Estimates, from a fitted model

Columns: ML-estimated atomic volume [Å³]; ML-estimated tensile modulus [GPa]
CsLiS | 26.5, 35.5
C2/m Cu₃Te₂Br₂S₆ | 23.4, 37.6
CuH₈IN₂O₆ | 10.40, 26.6
Gd₆Ti₂Si₂Ni₂O₁₉ | 11.69, 210
CsMnV3HO10 | 14.89, 59
RbAsW₂O₉ | 14.83, 87
BaGaCH | 17.39, 102
P3₂ AgPd₃C₂O₇Cl₃ | 16.25, 30.7
Si10H6O6 | 15.64, 42.6
As3HHgO9 | 12.58, 68
Na5Mn2S5 | 22.1, 40.7
P4₁2₁2 Au₂Pb₂S₅ | 23.7, 38.9
LiMgGaS3 | 20.8, 56
VGe₂ | 14.89, 252
Ag₂S₂O₃ | 15.77, 31.3
Ba₂BiVO₆ | 17.38, 67
NK₄MoIO₆ | 20.2, 26.8
Ag2H11Li5SI2N | 14.33, 23.7
ErPd2O | 14.84, 138
ErSiSn₂ | 22.9, 72
Eu₃SbO₇ | 13.61, 189
Sr₉Zn₂Ge₃Sb₆Se₂₆ | 27.3, 45.8
La2CuTe2Se2O14 | 14.68, 78
Li₂Cu₂O₃ | 9.93, 107
La₂H₈C₂S₄N₈O₇ | 12.65, 29.1
Sr3P3S6Br2F9 | 20.3, 31.1
P2₁/c LaSb₂BrO₄ | 17.97, 75
Ca₂SnS₃F₂ | 19.46, 69
Ba6Ni25O27 | 12.21, 140
In₆H₂₁Li₄Cl₃ | 14.18, 21.1
RbHBrF₇ | 15.23, 17.0
Si₈H₄F₂ClNO | 16.99, 34.1